Estimated by a model fitted to DFT

Compound & Functional & Remark & Work of separation per unit area [J/m²] \\
\hline
cubic Cu(111)/tetragonal K₂PtCl₄(001) stack & ML-predicted r2SCAN+rVV10 & this method failed a lab check: work of separation & 0.2 \\
trigonal PdTe₂(0001)/cubic HfW₂(111) stack & ML-predicted r2SCAN+rVV10 & - & 3.1 \\